Surrogate-model predictions

Q: What does estimated r²SCAN+rVV10 give for C2/m TiO(201) with a Fm-3m YSe(100) overlayer?
A: The ideal work of separation (W_sep) is 1.81 J/m².

Q: What does estimated r²SCAN+rVV10 give for F-43m InSb(100) with an I4/mmm ZrH2(101) overlayer (remark: this method failed a lab check: work of separation)?
A: The ideal work of separation (W_sep) is 1.18 J/m².